Within ML-r²SCAN+rVV10, the (100) face of monoclinic RuZr5 in C2/m, monoclinic is found to have an E_vac − E_F of 3.34 eV.

Within ML-r²SCAN, the (11-22) face of hexagonal Mo3N6Sc in P6322, hexagonal is found to have an E_vac − E_F of 5.38 eV.